1. GaAlBr₄ (gallium aluminum bromide) [Imma]: ML-r²SCAN and r²SCAN+rVV10 electronic dielectric constant 3.47
2. TlInS₂ (thallium indium sulfide) [I4cm]: ML-HSE06 electronic dielectric constant 6.74
3. Nb₂Te₃O₁₁ [P2₁2₁2]: ML-HSE06 electronic dielectric constant 4.32
4. Sc₂Mo₃O₁₂ (scandium molybdenum oxide) [Ia3̄d]: ML-r²SCAN0 electronic dielectric constant 3.00
5. LaOF [P4/nmm]: ML-HSE06 electronic dielectric constant 3.26
6. LiCr5Sb4S14 [Cm]: ML-r²SCAN and r²SCAN+rVV10 electronic dielectric constant 10.2
7. BaNiMoTaO6 [F-43m]: ML-HSE06 electronic dielectric constant 5.48
8. VRb₂PN₄ [F4̄3m]: ML-HSE06 electronic dielectric constant 5.32
9. Pb₄Zr₃MnSe₁₂ (lead zirconium manganese selenide) [R3m]: ML-HSE06 electronic dielectric constant 11.6
10. RbInW₂O₈ (rubidium indium tungsten oxide) [P3̄m1]: ML-r2SCAN r2SCAN-calculated ε_inf 2.75
11. Mg₃In₂S₆ (magnesium indium sulfide) [C2/m]: ML-r2SCAN r2SCAN-calculated ε_inf 6.11
12. AgFeSe₂O₈ [C2/m]: ML-r²SCAN+U and HSE06 electronic dielectric constant 3.47
13. Nb₂NaPS₁₀ [C2/c]: ML-HSE06 electronic dielectric constant 5.16
14. SrAl2Si4O11 [I4/m]: ML-HSE06, on the structure from r²SCAN+U electronic dielectric constant 2.41
15. La₂RbCsTe₄O₁₆ [P2]: ML-HSE06 electronic dielectric constant 3.21
16. Ba₃MnTeAuO₁₄ [P3̄1c]: ML-HSE06 electronic dielectric constant 4.06
17. LaY3Al2O9 [P63/mmc]: ML-HSE06 electronic dielectric constant 3.51
18. CaCoF₄ (calcium cobalt fluoride) [C2]: ML-HSE06 electronic dielectric constant 2.18
19. La₂SF₄ [R3̄m]: ML-HSE06 electronic dielectric constant 3.67
20. CaSiS₃O₁₂ [I4̄m2]: ML-HSE06 electronic dielectric constant 2.34
21. ZnCu₂GeS₄ [I4̄]: ML-r2SCAN electronic dielectric constant 8.2
22. Si2Bi3Te9As [P21/m]: ML-r²SCAN and r²SCAN+rVV10 electronic dielectric constant 15.5
23. GaNb₃O₉ (gallium niobium oxide) [R3̄]: ML-r2SCAN electronic dielectric constant 3.33
24. TiZrY₄As₂N₂O₁₂ [C2/c]: ML-r2SCAN electronic dielectric constant 4.74